ML estimates

Formula  Symmetry  System  Functional  Remark  Result
Zr₅Co₂Fe  #140  -  ML-r²SCAN  -  dielectric loss factor ε″ at 633 nm wavelength 25.6
Y₅Te₅Se₂  #12  -  ML-r²SCAN+rVV10  -  width of the hyperbolic frequency range 0.339 eV
K₂NaMg₃Sb₃  #14  -  ML-r²SCAN+rVV10 shifted to the HSE06 gap  -  n(0) 2.81
KTlCaF₄  #107  -  ML-r²SCAN+rVV10  -  mh* (∥ c) 6.6 m_0
Y₃CoAg₂₄Rh₈  #139  -  ML-r²SCAN  -  maximum plasma frequency 3.66 eV
Sc₄C₃  #220  interstitial lithium, in the growth limit that most favours this defect  ML-r²SCAN with HSE06 band edges  further charges may be stable  defect formation energy of the 0 charge state for EF at the valence band edge 3.41 eV
V₂Ga  #164  -  ML-r²SCAN  -  widest gap in the phonon density of states 1 1/cm
La2Pd4GaSi3  P-4m2  -  ML-r²SCAN  -  imaginary part of the dielectric constant due to interband transitions at 1 eV 29.0
SrCeCl₆  #12  -  ML-r²SCAN+rVV10 shifted to the HSE06 gap  -  Δn(λ → ∞) 0.072
Mg₂BeTeSe₂  #36  (110) facet, from the bulk band edges  ML-HSE06  -  electron affinity 2.71 eV
AgRuF₆  #148  for T = 300 K  ML-r²SCAN  -  lattice thermal conductivity κl in the c direction 0.95 W/m-K
C₆H₄AgClO₂  #14  -  ML-r²SCAN with spin–orbit coupling  -  energy separation of the spin-split valence bands 0.00 meV
La2VO4(PO4)  I-4m2  -  ML-r²SCAN  -  total magnetic moment per atom 0.000 μB per atom
CuMnSeS  #156  -  ML-r²SCAN  -  spin polarization ratio at the Fermi energy (absolute value) 55.3 %
Bi₃OsO₇  #20  -  ML-r²SCAN shifted to the HSE06 gap  -  index of refraction n for 589 nm light 2.80
K₃Bi  #225  -  ML-r²SCAN+rVV10 shifted to the HSE06 gap  -  lowest photon energy with direct absorption coefficient α_dir ≥ 10 μm⁻¹ 1.90 eV
Y₂Au₃Al₄Si  #115  -  ML-r²SCAN  -  daylight transmission at 10 nm thickness 24.4 %
Ag₂MgCr₄S₈  #166  -  ML-r²SCAN  -  F_vib including zero-point energy at 1000 K -327 meV/atom
Ni₂Si₃  #164  -  ML-r²SCAN  -  stiffness coefficient c33 327 GPa
BeHg₄S₅  #199  -  ML-r²SCAN+rVV10  -  electron DOS effective mass 0.108 m_0
Mg₃BeO₄  #8  neutral magnesium vacancy, μ_Mg at the Mg-rich limit  ML-r²SCAN  -  unrelaxed E_form 9.8 eV
Gd₄Te₇  #115  -  ML-r²SCAN  -  maximum plasma frequency 4.81 eV
hexagonal Pd₂Ge(101̄0)/hexagonal Y₅Ge₃(0001) interface  -  -  ML-r²SCAN+rVV10  -  contact potential difference (CPD) 2.23 eV
Ag₆Zn₅  #8  -  ML-r²SCAN  -  imaginary part of the dielectric constant due to interband transitions at 1 eV 38.7